According to ML-r²SCAN+D3, glassy Ge–Se–S (17 at.% Ge, 62 at.% Se and 21 at.% S) (remark: a learned potential made the glass) has a formation energy per atom (ΔEf) of -0.1 eV per atom.

At the ML-HSE06 level, glassy SiAlTiOx (Si:Al:Ti = 52:44:4) (remark: a learned potential made the glass) shows a predicted bandgap with tail states of 4.8 eV.

According to ML-r²SCAN with HSE06 band edges, PdCoO2 on an α-Ga2O3(0001) substrate (remark: this method failed a lab check) has a Schottky barrier to the conduction band of 3.0 eV.

At the ML-r²SCAN+rVV10 with HSE06 band edges level, cubic Ge(111) with a rhombohedral NiS(10-11) overlayer, fit 3 (remark: this method failed a lab check) shows a Schottky barrier to the conduction band of 0.7 eV.